Approximate values from a learned model for materials that may not exist.

With ML-r2SCAN with HSE06's shift, we obtain for glassy Si27.2Al7.2Y5.6O33N27 (remark: a learned potential made the glass; this method failed a lab check) a predicted Tauc gap of 4.86 eV.

With ML-r2SCAN with HSE06's shift, we obtain for glassy germanium-antimony-tellurium (19 at.% Ge, 42 at.% Sb and 39 at.% Te) (remark: a learned potential made the glass; this method failed a lab check) a predicted Tauc gap of 0.34 eV.

With ML-r2SCAN with HSE06's shift, we obtain for glassy Si-Al-K-O (cation ratio Si:Al:K = 51:27:22) (remark: a learned potential made the glass; this method failed a lab check) a predicted Tauc gap of 6.27 eV.

With ML-r2SCAN with HSE06's shift, we obtain for glassy B-doped HfO2 (23 cation % B) (remark: a learned potential made the glass; this method failed a lab check) a predicted Tauc gap of 5.60 eV.

Calculations on glassy (Sr0.91Zn0.09)O with ML-r2SCAN with HSE06's shift (remark: a learned potential made the glass; this method failed a lab check) yield a predicted Tauc gap of 3.48 eV.

Calculations on glassy Al-Nb-O (cation ratio Al:Nb = 54:46) with ML-r2SCAN with HSE06's shift (remark: a learned potential made the glass; this method failed a lab check) yield a predicted Tauc gap of 4.37 eV.

With ML-r2SCAN with HSE06's shift, we obtain for amorphous Si70Nb17Zr13 oxynitride with 45% N (remark: a learned potential made the glass; this method failed a lab check) a predicted Tauc gap of 3.41 eV.

Calculations on glassy gallium-germanium-silicon-tellurium (32 at.% Ga, 5 at.% Ge, 20 at.% Si and 43 at.% Te) with ML-r2SCAN with HSE06's shift (remark: a learned potential made the glass; this method failed a lab check) yield a predicted Tauc gap of 0.94 eV.

With ML-r2SCAN with HSE06's shift, we obtain for glassy germanium-silicon-antimony-tellurium (9 at.% Ge, 25 at.% Si, 25 at.% Sb and 41 at.% Te) (remark: a learned potential made the glass; this method failed a lab check) a predicted Tauc gap of 0.64 eV.

With ML-r2SCAN with HSE06's shift, we obtain for glassy germanium-arsenic-tellurium (17 at.% Ge, 35 at.% As and 48 at.% Te) (remark: a learned potential made the glass; this method failed a lab check) a predicted Tauc gap of 0.68 eV.

Calculations on glassy (Hf0.54Si0.34Zr0.12)O2 with ML-r2SCAN with HSE06's shift (remark: a learned potential made the glass; this method failed a lab check) yield a predicted Tauc gap of 5.63 eV.

Calculations on glassy germanium-antimony-sulfur (42 at.% Ge, 27 at.% Sb and 31 at.% S) with ML-r2SCAN with HSE06's shift (remark: a learned potential made the glass; this method failed a lab check) yield a predicted Tauc gap of 0.41 eV.

Calculations on amorphous Si71Ti15Al14 oxide with ML-r2SCAN with HSE06's shift (remark: a learned potential made the glass; this method failed a lab check) yield a predicted Tauc gap of 4.71 eV.

With ML-r2SCAN with HSE06's shift, we obtain for glassy Ti-Sc-Ta-Zr-O (cation ratio Ti:Sc:Ta:Zr = 55:24:17:4) (remark: a learned potential made the glass; this method failed a lab check) a predicted Tauc gap of 4.22 eV.

Calculations on amorphous As42Ge41Te17 with ML-r2SCAN with HSE06's shift (remark: a learned potential made the glass; this method failed a lab check) yield a predicted Tauc gap of 0.42 eV.

With ML-r2SCAN with HSE06's shift, we obtain for amorphous Sb32Ag11S44Te13 (remark: a learned potential made the glass; this method failed a lab check) a predicted Tauc gap of 1.23 eV.

With ML-r2SCAN with HSE06's shift, we obtain for glassy Al/Ti-doped ZrO2 (11 cation % Al and 10 cation % Ti) (remark: a learned potential made the glass; this method failed a lab check) a predicted Tauc gap of 4.56 eV.

With ML-r2SCAN with HSE06's shift, we obtain for amorphous Bi2O3-La2O3 (molar ratio 85:15) (remark: a learned potential made the glass; this method failed a lab check) a predicted Tauc gap of 2.99 eV.

Calculations on amorphous Hf56La36Ti8 oxynitride with 36% N with ML-r2SCAN with HSE06's shift (remark: a learned potential made the glass; this method failed a lab check) yield a predicted Tauc gap of 3.36 eV.

Calculations on glassy Sn-Zn-Ge-O (cation ratio Sn:Zn:Ge = 75:18:7) with ML-r2SCAN with HSE06's shift (remark: a learned potential made the glass; this method failed a lab check) yield a predicted Tauc gap of 2.23 eV.

Calculations on glassy Nb/Mg-doped TeO2 (15 cation % Nb and 7 cation % Mg) with ML-r2SCAN with HSE06's shift (remark: a learned potential made the glass; this method failed a lab check) yield a predicted Tauc gap of 3.59 eV.

With ML-r2SCAN with HSE06's shift, we obtain for glassy La-doped ZnO (22 cation % La) (remark: a learned potential made the glass; this method failed a lab check) a predicted Tauc gap of 2.92 eV.

Calculations on amorphous Zr74Fe26 oxynitride with 25% N with ML-r2SCAN with HSE06's shift (remark: a learned potential made the glass; this method failed a lab check) yield a predicted Tauc gap of 3.35 eV.

Calculations on glassy (Al0.78Sc0.14La0.08)2O3 with ML-r2SCAN with HSE06's shift (remark: a learned potential made the glass; this method failed a lab check) yield a predicted Tauc gap of 6.16 eV.

With ML-r2SCAN with HSE06's shift, we obtain for glassy Ba/Ti-doped Nb2O5 (12 cation % Ba and 3 cation % Ti) (remark: a learned potential made the glass; this method failed a lab check) a predicted Tauc gap of 4.21 eV.

Calculations on glassy Hf-Zr-La-Ta-O (cation ratio Hf:Zr:La:Ta = 48:28:19:5) with ML-r2SCAN with HSE06's shift (remark: a learned potential made the glass; this method failed a lab check) yield a predicted Tauc gap of 5.21 eV.

With ML-r2SCAN with HSE06's shift, we obtain for amorphous Ta64Te36 oxide (remark: a learned potential made the glass; this method failed a lab check) a predicted Tauc gap of 4.11 eV.

With ML-r2SCAN with HSE06's shift, we obtain for glassy niobium-antimony-selenium (11 at.% Nb, 31 at.% Sb and 58 at.% Se) (remark: a learned potential made the glass; this method failed a lab check) a predicted Tauc gap of 1.26 eV.

With ML-r2SCAN with HSE06's shift, we obtain for glassy tungsten-germanium-antimony-selenium (39 at.% W, 8 at.% Ge, 11 at.% Sb and 42 at.% Se) (remark: a learned potential made the glass; this method failed a lab check) a predicted Tauc gap of 1.78 eV.

With ML-r2SCAN with HSE06's shift, we obtain for glassy Ti-Bi-O (cation ratio Ti:Bi = 63:37) (remark: a learned potential made the glass; this method failed a lab check) a predicted Tauc gap of 3.66 eV.

With ML-r2SCAN with HSE06's shift, we obtain for amorphous Ta86Ga14 oxide (remark: a learned potential made the glass; this method failed a lab check) a predicted Tauc gap of 4.72 eV.

With ML-r2SCAN with HSE06's shift, we obtain for glassy Si-Y-Al-O (cation ratio Si:Y:Al = 65:20:15) (remark: a learned potential made the glass; this method failed a lab check) a predicted Tauc gap of 6.59 eV.